In place of calculations or measurements, all entries below give a machine-learned model's estimate of what the named method would yield. Some random noise has been added.

The ML-estimated r2SCAN interfacial work of separation (both surfaces relaxed, impurity retained by the one that binds it more strongly) for an interface holding 14.4 C atoms per square nanometre between NiAl(110) and TiB(101) (remark: not checked against measurements) is 2.1 J/m².
Entry for the Ag_{Si}-In_{Si} complex in diamond cubic Si (Fd-3m, cubic): ML-estimated HSE06 binding energy (positive if they attract) (between neutral defects) = 1.0 eV.
The ML-estimated HSE06 functional places the binding energy of the complex for neutral pair from neutral constituents (positive if bound) for Re on Si's site next to interstitial Sc in diamond cubic Si (Fd-3m) at 1.8 eV.
For a system consisting of a Li–Mn defect pair (LiGe–MnGe) in diamond-cubic Ge (Fd-3m), the ML-estimated HSE06 binding energy (positive if they attract) (between neutral defects) is 1.02 eV.
In the ML-estimated HSE06 description of an added N atom on top of the layer next to a vacancy on the Mo sublattice in MoS₂ monolayer (remark: all defects neutral), the defect-pair binding energy is 2.3 eV.
ML-estimated r2SCAN+rVV10 relaxed film-substrate work of separation for an interface holding Cl at a dose of 1.2e15 cm^-2 between TiN(001) and TaSi₂(101̄1) (remark: this method has passed no lab check, and failed one on pairs that react): 1.4 J/m².
Here the segregation energy per dopant atom for the vanadium interstitial at the interface between Lu and Si(111) (remark: an idealized interface) is given by ML-estimated r2SCAN as about -2.86 eV.
Modelling Au in an interstitial position next to a substitutional La impurity at the W site in tungstenite (WS2) (No. 194) with ML-estimated HSE06, one finds that the complex binding energy for neutral defects (isolated defects minus complex) is 1.13 eV.
ML-estimated r2SCAN puts the segregation energy (energy change on moving the dopant from inside the semiconductor to its most stable interface site) for the Cl interstitial at the boundary between Si(111) and a film of Hf₅Ge₃ (remark: an idealized interface) at about -4.6 eV.
The predicted segregation energy (energy change on moving the dopant from inside the semiconductor to its most stable interface site) for a single Fe interstitial at the interface of Si(111) with an overlayer of HfGe (remark: an idealized interface), using ML-estimated r2SCAN, is -2.1 eV.
Q: What is the ML-estimated r2SCAN interfacial work of separation (both surfaces relaxed, impurity retained by the one that binds it more strongly) for Sr(111) on C-terminated WC(0001) with H at a coverage of 0.43 ML where the two meet (remark: not checked against measurements)? A: 3.17 J/m².
Method: ML-estimated HSE06; property: binding energy (positive if they attract) (between neutral defects); structure: the Br_{O}-Nᵢ associate in antiferrodistortive SrTiO₃; value: about 2.5 eV.
ML-estimated HSE06 | a B interstitial adjacent to a C substitutional on O in C-type scandium(III) oxide | binding energy (positive if they attract) (between neutral defects) | 5.89 eV
At the ML-estimated HSE06 level, the binding energy (positive if they attract) (between neutral defects) for Cᵢ–Ru_{Be} in wurtzite BeO is 6.3 eV.
ML-estimated r2SCAN+rVV10 predicts the relaxed work of adhesion for a film of Sn(100) on Ti-terminated Ti₅Si₃(0001) with F at an areal density of 6.3 nm^-2 at the interface (remark: this method has passed no lab check, and failed one on pairs that react) to be 0.8 J/m².
According to ML-estimated r2SCAN, the separation energy per unit area (after relaxation, impurity kept on the side that minimizes the energy) for the Cd(0001)/RhSi(001) interface with 0.87 ML of S (remark: not checked against measurements) equals 0.4 J/m².
According to ML-estimated r2SCAN, the impurity-modified work of separation for a film of Rh(111) on MoN(101̄1) with an amount of S equivalent to 0.90 ML at the interface (remark: not checked against measurements) equals 1.8 J/m².
